| Crystal | Theory | Interface energy [J/m²] |
|---|---|---|
| Sn4As3/In2AsP(001) | ML-r²SCAN | 0.52 |